{"formula": "non-crystalline Si₂₄.₂B₁₂.₇Hf₄.₁O₂₆N₃₃.₁", "xc": "ML-r²SCAN+rVV10", "remark": "a learned potential made the glass", "energy of formation ΔE_f [eV atom⁻¹]": -1.81}
{"formula": "non-crystalline aluminum germanium oxide (Al₀.₆₆Ge₀.₃₄O₁.₆₇)", "xc": "ML-r²SCAN+rVV10", "remark": "a learned potential made the glass", "energy of formation ΔE_f [eV atom⁻¹]": -2.65}
{"formula": "amorphous Si21Ge12Se44Te23", "xc": "ML-r²SCAN+rVV10", "remark": "a learned potential made the glass", "energy of formation ΔE_f [eV atom⁻¹]": -0.21}
{"formula": "non-crystalline zirconium lanthanum silicon oxide (Zr₀.₅₄La₀.₃₇Si₀.₀₉O₁.₈₁₅)", "xc": "ML-r²SCAN+rVV10", "remark": "a learned potential made the glass", "energy of formation ΔE_f [eV atom⁻¹]": -3.67}
{"formula": "non-crystalline B₂₃.₆Hf₁₄.₅O₅₇N₅", "xc": "ML-r²SCAN+rVV10", "remark": "a learned potential made the glass", "energy of formation ΔE_f [eV atom⁻¹]": -2.86}
{"formula": "non-crystalline Ge-P-Ga-Sb (28 at.% P, 21 at.% Ga and 18 at.% Sb, balance Ge)", "xc": "ML-r²SCAN+rVV10", "remark": "a learned potential made the glass", "energy of formation ΔE_f [eV atom⁻¹]": -0.04}
{"formula": "non-crystalline Ge-Te-Se (44 at.% Te and 11 at.% Se, balance Ge)", "xc": "ML-r²SCAN+rVV10", "remark": "a learned potential made the glass", "energy of formation ΔE_f [eV atom⁻¹]": 0.02}
{"formula": "non-crystalline Se-Si-Ge-Te (9 at.% Si, 8 at.% Ge and 5 at.% Te, balance Se)", "xc": "ML-r²SCAN+rVV10", "remark": "a learned potential made the glass", "energy of formation ΔE_f [eV atom⁻¹]": -0.11}
{"formula": "amorphous B63W20Ga17 oxide", "xc": "ML-r²SCAN+rVV10", "remark": "a learned potential made the glass", "energy of formation ΔE_f [eV atom⁻¹]": -2.32}
{"formula": "non-crystalline silicon zirconium potassium oxide (Si₀.₄₉Zr₀.₂₇K₀.₂₄O₁.₆₄)", "xc": "ML-r²SCAN+rVV10", "remark": "a learned potential made the glass", "energy of formation ΔE_f [eV atom⁻¹]": -3.09}
{"formula": "non-crystalline B-Ti (48 at.% Ti, balance B)", "xc": "ML-r2SCAN meta-GGA", "remark": "a learned potential made the glass", "energy of formation ΔE_f [eV atom⁻¹]": -0.54}
{"formula": "non-crystalline Si₂₃Al₂₀.₄O₁₆.₄N₄₀.₂", "xc": "ML-r²SCAN+rVV10", "remark": "a learned potential made the glass", "energy of formation ΔE_f [eV atom⁻¹]": -1.70}
{"formula": "non-crystalline Te-S-Lu (30 at.% S and 16 at.% Lu, balance Te)", "xc": "ML-r²SCAN+rVV10", "remark": "a learned potential made the glass", "energy of formation ΔE_f [eV atom⁻¹]": -0.43}
{"formula": "non-crystalline Ti-Al-O (cation ratio Ti:Al = 91:9)", "xc": "ML-r²SCAN+rVV10", "remark": "a learned potential made the glass", "energy of formation ΔE_f [eV atom⁻¹]": -3.28}
{"formula": "amorphous S46Sn33Ga21 oxide", "xc": "ML-r²SCAN+rVV10", "remark": "a learned potential made the glass", "energy of formation ΔE_f [eV atom⁻¹]": -1.84}
{"formula": "amorphous Ti51W17Co20N12", "xc": "ML-r2SCAN meta-GGA", "remark": "a learned potential made the glass", "energy of formation ΔE_f [eV atom⁻¹]": -0.33}